A fitted model's guesses for real and hypothetical materials (not simulated directly).

LiBa2AlS4 [#11], T = 300 K by ML-r2SCAN+rVV10 → percentage contribution of four-phonon processes to the scattering of heat-carrying phonons 15.5
Sr2MgRh3 [P-3m1] by ML-DFT-r2SCAN → interband contribution to ε2 at 1 eV 26.3